formula & space group & system & method & remark & result \\
\hline
Mn$_{4}$BeSi$_{6}$Ni & I-4m2 & - & ML-r²SCAN, quasi-harmonic to first order & - & r²SCAN orientation-averaged coefficient of linear thermal expansion at 300 K 9.1 ×10⁻⁶ K⁻¹ \\
FrK$_{2}$Ag$_{3}$P$_{2}$(0001) & R-3m & from the bulk band edges & ML-HSE06 hybrid DFT & - & VBM depth below vacuum 2.57 eV \\
KGdSiO$_{4}$ & Pnma & gadolinium monovacancy (V$_{\mathrm{Gd}}$) & ML-r²SCAN with HSE06 band edges & further charges may be stable & (-1/0) level relative to the valence band maximum 1.43 eV \\
La4CrOS6 & Cm & - & ML-HSE06 hybrid DFT & - & electronic contribution to the dielectric constant 6.37 \\
ZnMg(210) & P2$_{1}$3 & - & ML-r2SCAN meta-GGA & - & specific surface energy 0.82 J/m² \\
Al$_{0.62}$La$_{0.27}$Hf$_{0.11}$O$_{0.745}$N$_{0.54}$ glass & - & - & ML-r²SCAN+rVV10 & a learned potential made the glass & ρ 5.07 g/cm3 \\
Fe3AuSeS & I213 & - & ML-HSE06 hybrid DFT & - & estimated bandgap 0.16 eV \\
LiTb2Bi4 & P-4m2 & - & ML-r²SCAN+rVV10 & - & bulk modulus K 55 GPa \\
MgP(10-10) & P-62m & - & ML-r2SCAN meta-GGA & - & specific surface energy 0.93 J/m² \\
In0.5Ga0.5P/In0.875Al0.125As0.1875P0.8125 on GaAs(001) & - & - & ML-HSE06+SOC & this method failed a lab check & conduction band offset of In$_{0.875}$Al$_{0.125}$As$_{0.1875}$P$_{0.8125}$ with respect to In$_{0.5}$Ga$_{0.5}$P -0.23 eV \\
Ru$_{3}$Ge(101) & Pnma & - & ML-RPBE & - & DFT-RPBE adsorption energy E$_{ads}$ of H -0.52 eV \\
CuMnO$_{3}$ & Cmcm & - & ML-HSE06 with spin-orbit coupling where it matters, over all directions & - & electron effective mass 1.17 m_0 \\
orthorhombic CuTe(001) on top of orthorhombic SrRuO$_{3}$(010) & - & - & ML-r²SCAN+rVV10 & this method failed a lab check & W$_{sep}$ 0.78 J/m² \\
Mo(110) on Ta-ended TaN(0001) (ε-TaN structure) & - & - & ML-r²SCAN+rVV10 & this method failed a lab check & W$_{sep}$ 6.11 J/m² \\
B$_{0.86}$Ba$_{0.14}$O$_{0.6}$N$_{0.554}$ glass & - & - & ML-r²SCAN+rVV10 & a learned potential made the glass & formation energy relative to the pure elements -1.85 eV per atom \\
amorphous Ti57La18B16Mo9 oxide & - & - & ML-r²SCAN+rVV10 & a learned potential made the glass & formation energy relative to the pure elements -3.20 eV per atom \\